Estimates from a network trained on simulations for known or invented materials (not first-principles results):

[ML-r2SCAN+rVV10] amorphous La69Mo31 oxide (remark: a learned potential made the glass): average bond distance = 2.345 Å
[ML-r2SCAN + spin-orbit coupling] ZnLiRbGeTe2Se3 [I-4m2]: SOC-corrected r2SCAN band gap = 0.65 eV
[ML-DFT (r2SCAN)] ScRuRhIn [F-43m]: Pugh's ratio B/G = 2.23
[ML-r2SCAN+U] CoGeF6 [R-3], at T = 300 K: percentage of κ_lat carried by phonon coherences = 4.7
[ML-DFT (r2SCAN)] strontium titanium oxide (Sr3Ti2O7) [I4/mmm]: m_h* (ab plane) = 2.39 m0
[ML-DFT (r2SCAN)] InScLa4Ca3Te [P4/mmm]: longitudinal sound velocity = 3.66 km s⁻¹
[ML-r2SCAN+rVV10] intermetallic Y3Bi4 [Pbam]: estimated fundamental gap including spin–orbit effects = 0.00 eV
[ML-r2SCAN and r2SCAN+rVV10] SiB4S3 [Cmc21]: birefringence = 0.269
[ML-DFT (r2SCAN)] intermetallic Ta2NiPt [P4mm]: σ_abs/V for a small spherical nanoparticle in water at λ = 700–1350 nm = 4.36 μm²/μm³
[ML-DFT (r2SCAN)] niobium indium arsenide (Nb10InAs6) [P-31m]: density ρ = 8.36 g cm⁻³
[ML-r2SCAN+U] Mo2Co4(VCo4) [P212121]: dip reflectivity R_dip = 61.2 %
[ML-r2SCAN+rVV10] Fm-3m YSe(100) on Pm-3n Mo3Ga(110): ΔΦ (YSe relative to Mo3Ga) = -1.28 eV
[ML-r2SCAN+rVV10 shifted to the HSE06 gap] H3C3N4O4F5 [P-1]: zero-frequency electronic refractive index = 1.65
[ML-DFT (r2SCAN)] europium tantalum oxide (EuTa5O14) [P21/c]: separation between the lowest conduction band and the next one of the same spin = 0.00 eV
[ML-DFT (r2SCAN)] magnesium zinc silver fluoride (MgZnAgF5) [P-1]: VB1–VB2 splitting = 0.015 eV
[ML-DFT (r2SCAN)] gold aluminum sulfide (Au4AlS2) [P-3]: ρ·λ = 31.8 ×10⁻¹⁶ Ω m²
[ML-r2SCAN+rVV10] C6Na8MnN10S2 [Aea2]: ∂E_g/∂p = -49 meV/GPa
[ML-DFT (r2SCAN)] intermetallic Sc4Ti3 [P63/m]: R at λ = 633 nm = 55.3 %
[ML-DFT (r2SCAN)] strontium cobalt ruthenium oxide (Sr6CoRu2O12) [C2/m]: largest phonon band gap = 29 cm-1
[ML-DFT (r2SCAN)] Sr6ZnZrB6O18 [R-3]: in-plane (ab) electron effective mass = 8.4 m0
[ML-DFT (r2SCAN)] intermetallic Cu17Al2 [R-3m], V(Al)^{0} center, Al-rich limit: formation energy before relaxation = 2.29 eV
[ML-hybrid DFT (HSE06)] Cr12Li14BF2NO2 [Cc]: estimated fundamental gap including spin–orbit effects = 0.27 eV
[ML-DFT (r2SCAN)] yttrium tantalum gold carbide (Y2TaAuC) [P4/mmm]: C11 = 239 GPa
[ML-DFT (r2SCAN)] intermetallic Np8Al3InCu8 [P-6m2]: energy of the lowest plasmon mode = 13.7 eV
[ML-DFT (r2SCAN)] intermetallic GdNiIn2 [Cmcm]: Pugh's ratio B/G = 2.14
[ML-DFT (r2SCAN)] intermetallic CaV2Pt2 [I4/mmm]: mean sound speed = 2.62 km s⁻¹
[ML-DFT (r2SCAN)] Mg2Ge3Zn [Pmm2]: imaginary part of the interband dielectric function at 1.25 eV = 16.8
[ML-DFT (r2SCAN)] Hg2AgCu4ZrBSe8 [P21/c]: total infrared absorption intensity = 2882 km/mol
[ML-r2SCAN and HSE06] Na5IO6 [C2/m]: high-frequency polarizability α_∞ = 12.7 Å³ per formula unit
[ML-DFT (r2SCAN)] sodium lutetium osmium oxide (NaLu2OsO6) [P21/c], (1 0 0)-oriented surface: occupied surface-state level above the bulk VBM = 0.230 eV
[ML-r2SCAN+rVV10] aluminum bromide (AlBr3) [P63/m]: κ_L,min = 0.336 W/mK
[ML-r2SCAN+rVV10] PdGeO3 [C2/m]: Pugh's ratio B/G = 2.31